MgAt2 (P-3m1); ML-r2SCAN+rVV10; effective mass (holes) 0.90 m_0